Machine-learning estimates, not calculations

m-ZrO2, (Sr_Zr–B_Zr) defect complex; ML-estimated HSE06 hybrid DFT (remark: shallow levels aren't counted); transition level above valence band (0/-1): 0.92 eV
bixbyite In2O3, (V_O–In_O) defect complex; ML-predicted HSE06 hybrid DFT (remark: shallow levels aren't counted); transition level above valence band (+7/+5): 0.67 eV
baddeleyite-type HfO2, (Ni_i–F_O) defect complex; ML-HSE06 hybrid DFT (remark: shallow levels aren't counted); transition level above valence band (-1/-3): 5.63 eV
2H-WS2 in P63/mmc, Re on W's site next to a vacancy of S; surrogate HSE06 hybrid DFT (remark: shallow levels aren't counted); transition level above valence band (0/-1): 1.04 eV
wurtzite GaN in P63mc, In on Ga's site next to interstitial Co; estimated HSE06 hybrid DFT (remark: shallow levels aren't counted); transition level above valence band (+3/+2): 0.09 eV
β-Si3N4 in No. 176, (Li_i–Zr_Si) defect complex; surrogate HSE06 hybrid DFT (remark: shallow levels aren't counted); transition level above valence band (-2/-3): 5.63 eV
monoclinic ordered Hf0.5Zr0.5O2 in No. 7, (Be_Hf–As_Hf) defect complex, ordered alloy phase; ML-predicted HSE06 hybrid DFT (remark: shallow levels aren't counted); transition level above valence band (-1/-3): 3.69 eV
2H-WSe2, (Sn_W–I_Se) defect complex; surrogate HSE06 hybrid DFT (remark: shallow levels aren't counted); transition level above valence band (0/-1): 0.25 eV
sinoite (Si2N2O), (Mn_i–V_Si) defect complex; surrogate HSE06 hybrid DFT (remark: shallow levels aren't counted); transition level above valence band (+1/0): 2.41 eV
β-Ga2O3 in No. 12, (N_i–Li_Ga) defect complex; ML-estimated HSE06 hybrid DFT (remark: shallow levels aren't counted); transition level above valence band (+2/+1): 0.85 eV
α-quartz SiO2 in No. 154, (N_i–Hf_Si) defect complex; ML-estimated HSE06 hybrid DFT (remark: shallow levels aren't counted); transition level above valence band (+2/+1): 0.78 eV
zinc-blende ZnSe in F-43m, Cl on Se's site next to interstitial K; ML-HSE06 hybrid DFT (remark: shallow levels aren't counted); transition level above valence band (+2/0): 2.3 eV